| crystal | method | remark | φBn [eV] |
|---|---|---|---|
| GaTe monolayer in contact with Ni(111) | ML-r2SCAN+rVV10 with HSE06 band edges | this method failed a lab check | 0.70 |
| GeS monolayer in contact with Cu(110) | ML-r2SCAN+rVV10 with HSE06 band edges | this method failed a lab check | 0.91 |
| antimonene monolayer in contact with Pb(111) | ML-r2SCAN+rVV10 with HSE06 band edges | this method failed a lab check | 0.64 |
| monolayer PtSe2 on Os(10-10) | ML-r2SCAN+rVV10 with HSE06 band edges | this method failed a lab check | 1.30 |
| Sb2Te3 monolayer in contact with Ru(10-10) | ML-r2SCAN+rVV10 with HSE06 band edges | this method failed a lab check | -0.13 |
| ZrSe2 monolayer in contact with Re(0001) | ML-r2SCAN+rVV10 with HSE06 band edges | this method failed a lab check | 0.30 |
| PbI2 monolayer in contact with Ru(10-10) | ML-r2SCAN+rVV10 with HSE06 band edges | this method failed a lab check | 0.20 |
| PbI2 monolayer in contact with NbSe2 | ML-r2SCAN+rVV10 with HSE06 band edges | this method failed a lab check | 1.51 |